# Predictions of a model fitted to DFT (not first-principles results)

Task: estimate the ML-r2SCAN result for crystalline TaNbN2 on amorphous Al2O3 (remark: a learned potential made the glass).
Answer: unrelaxed W<sub>sep</sub> 1.05 J/m2

Task: estimate the ML model of a dielectric-dependent hybrid+SOC result for the interface of KTa<sub>0.25</sub>Sb<sub>0.75</sub>O<sub>3</sub> with LaAlO<sub>3</sub>, (001) orientation, at the in-plane lattice constant of NdScO<sub>3</sub> (remark: this method failed a lab check).
Answer: hole barrier from the first layer into the second layer -0.54 eV

Q: What does ML-r2SCAN give for Zr<sub>4</sub>V<sub>4</sub>Ge<sub>3</sub>Si (Pm)?
A: The predicted band gap is 0.00 eV.

Task: estimate the ML-HSE06+SOC result for the interface of Si<sub>0.0625</sub>Ge<sub>0.9375</sub> with Si<sub>0.625</sub>Ge<sub>0.3125</sub>Sn<sub>0.0625</sub>, (001) orientation, at the in-plane lattice constant of Si<sub>0.9375</sub>Ge<sub>0.0625</sub> (remark: this method failed a lab check).
Answer: hole barrier from the first layer into the second layer 0.44 eV

Task: estimate the ML-r2SCAN+rVV10 result for amorphous 71TiO<sub>2</sub>·22HfO<sub>2</sub>·7WO<sub>3</sub> (remark: a learned potential made the glass).
Answer: E 119 GPa

Task: estimate the ML-r2SCAN result for TlPaOS<sub>2</sub> (P4/mmm).
Answer: m<sub>e</sub>* 3.0 mₑ

Task: estimate the ML-HSE06 result for Dy on Sr's site in SrYF5 (C2/c) (remark: further charges may be stable; 4f levels left out).
Answer: (1+/0) level relative to the valence band maximum 8.45 eV

Task: estimate the ML-r2SCAN result for a-Ge<sub>39</sub>Sb<sub>12</sub>Te<sub>24</sub>Se<sub>25</sub> (remark: a learned potential made the glass).
Answer: zero-frequency dielectric constant 28.6